Surrogate-model predictions

{"compound": "zinc-blende GaAs", "system": "nearest-neighbor pair of a Li interstitial and an extra, interstitial Li atom", "method": "ML-HSE06", "Fermi-level-dependent binding energy at the valence band's top [eV]": -0.3}
{"compound": "monoclinic ZrO2", "space_group": "P21/c", "system": "substitutional Ca on the Zr sublattice paired with a N interstitial", "method": "ML-predicted HSE06", "binding energy of the 0 complex [eV]": 1.47}
{"compound": "monoclinic HfO2", "space_group": "P21/c", "system": "1NN complex of interstitial Cu with the C-on-Hf substitution", "method": "surrogate HSE06", "energy released by the reaction C_Hf(0) + Cu_i(+1) → C_Hf–Cu_i(+1) [eV]": 1.63}
{"compound": "wurtzite GaN", "system": "F on N's site next to Si on N's site", "method": "estimated HSE06", "binding energy for F_N(+2) + Si_N(0) → F_N–Si_N(+2) [eV]": 0.36}
{"compound": "α-Al2O3", "space_group": "R-3c", "system": "nearest-neighbor pair of a Se_O substitution and substitutional hafnium on the aluminum sublattice", "method": "ML-estimated HSE06", "binding energy associated with Hf_Al(+1) + Se_O(+1) → Hf_Al–Se_O(+2) [eV]": -0.26}
{"compound": "crystalline InGaZnO4, with Ga and Zn ordered in rows", "system": "Mn_Ga substitutional defect and one Ba atom in place of a host Ga atom side by side", "method": "ML-predicted HSE06", "binding energy (positive if they attract) (between neutral defects) [eV]": 0.63}
{"compound": "rutile SnO2", "space_group": "P42/mnm", "system": "Ga occupying one O site adjacent to one Si atom in place of a host Sn atom", "method": "ML-estimated HSE06", "binding energy (attraction positive) for Ga_O(+5) + Si_Sn(0) → Ga_O–Si_Sn(+5) [eV]": 1.81}
{"compound": "4H-SiC", "system": "O interstitial beside Zn replacing a Si atom", "method": "ML-predicted HSE06", "fixed-charge binding energy (q = -1) [eV]": 1.14}
{"compound": "wurtzite ZnO", "system": "interstitial H next to interstitial Li", "method": "ML-predicted HSE06", "binding energy (positive if they attract) (H_i(+1) + Li_i(+1) → H_i–Li_i(+2)) [eV]": -0.34}
{"compound": "wurtzite AlN", "system": "Lu on Al's site next to interstitial Ni", "method": "ML-estimated HSE06", "association energy for Lu_Al(0) + Ni_i(+2) → Lu_Al–Ni_i(+2) [eV]": 0.26}
{"compound": "cubic BN", "system": "substitutional C on the B sublattice next to Mo substituting for B", "method": "ML-estimated HSE06", "defect-pair binding energy for C_B(+1) + Mo_B(-1) → C_B–Mo_B(0) [eV]": 1.61}
{"compound": "Si-I", "system": "Ag replacing a Si atom paired with Ag in place of one Si atom", "method": "ML-predicted HSE06", "reaction energy gain for Ag_Si(0) + Ag_Si(+1) → Ag_Si–Ag_Si(+1) [eV]": 1.63}